Surrogate-model predictions

Task: estimate the estimated HSE06 result for manganese in place of one aluminum atom next to an yttrium atom occupying an aluminum site in wurtzite AlN.
Answer: binding energy (positive if they attract) (between neutral defects) 0.21 eV